Estimated by a model fitted to DFT

Calculations on Fm-3m SrF2(110) on Pca21 ZrO2(110) with ML-r²SCAN+rVV10 yield a work of separation W_sep of 1.3 J/m². Calculations on NaCl (110) [Fm-3m] grown on Cu2ZnSnSe4 (100) [I-4] with ML-r²SCAN+rVV10 yield a work of separation W_sep of 0.3 J/m². With ML-r²SCAN+rVV10, we obtain for Pt2Ge3 (100) [Pnma] grown on AgCu2PS4 (110) [Pmn21] (remark: this method failed a lab check: work of separation) a work of separation W_sep of 1.1 J/m². With ML-r²SCAN+rVV10, we obtain for Sr (001) on top of Na2O (110) (antifluorite type) (remark: this method failed a lab check: a work of adhesion's change between two substrates) a work of separation W_sep of 1 J/m².